* ThK4O4(1 1 0) surface (P-421c): ML-r2SCAN E_surf 0.35 J/m^2
* Pd10Fe4Nb3Y3(10-11) surface (R-3m): ML-r2SCAN E_surf 1.73 J/m^2